crystal & space group & method & estimated VBM–CBM gap [eV] \\
\hline
Nb$_4$SbSe & P4mm & ML-r2SCAN & 0.0 \\
FH$_{15}$N$_2$O$_5$Si$_{11}$ & C2 & ML-r²SCAN+rVV10 & 3.9 \\
Ce$_3$PSb$_2$Se$_9$ & Cc & ML-r²SCAN+rVV10 & 0.7 \\
CoNbO$_6$Sn & Pnc2 & ML-r²SCAN+U & 2.1 \\
Y4HfCo3Pt4 & P-1 & ML-r2SCAN & 0.0 \\
NaCaI3 & R3c & ML-r2SCAN & 4.6 \\
CuMn$_3$O$_7$ & P$\bar{1}$ & ML-r²SCAN+U & 0.8 \\
CoS$_2$Zn & P$\bar{4}$m2 & ML-r²SCAN+rVV10 & 1.3 \\